the VGe₂/InAs (001) interface was studied in ML-r²SCAN with HSE06 band edges (remark: this method failed a lab check), where its electron barrier equals -0.41 eV.
Within ML-r²SCAN+rVV10 with HSE06 band edges, an antiferroelectric PbZrO₃ (100)/rhombohedral CaCN₂ (011̄2) junction is found to have a valence offset (film less substrate) of 0.26 eV.
KNaZnAs2O7 (P21/c) was studied in ML-HSE06 hybrid DFT, where its estimated band gap equals 5.10 eV.
Within ML-r²SCAN, quasi-harmonic to first order, Mg₁₄Zr₇In₂Pb (Cm, monoclinic) is found to have a mean linear thermal expansion at 300 K by r2SCAN of 13.8 10⁻⁶/K.
Substitutional silicon on the aluminum site (Si_Al) in aluminum nitride (AlN) (P6₃mc, hexagonal) was studied in an ML model of the study of a defect (r²SCAN, against HSE06's band edges) (remark: further charges may be stable), where its defect's formation energy in mid-gap, under the growth that favours it equals -0.48 eV.
Within ML-HSE06 with spin–orbit coupling, Hg0.1875Zn0.8125S0.4375Se0.5625/MgS0.875Te0.125 on In0.32Ga0.68As(110) (remark: this method failed a lab check) is found to have an electron barrier from the first layer into the second of 1.12 eV.
Within ML-RPBE, the FePb₂Sb(001) surface (P4/nmm, tetragonal) is found to have an adsorption energy of COOH by RPBE of 0.31 eV.
Within ML-r²SCAN+rVV10 with HSE06 band edges, a cubic HfO₂ (110)/cubic CsPbCl₃ (100) junction is found to have a valence offset (film less substrate) of -2.42 eV.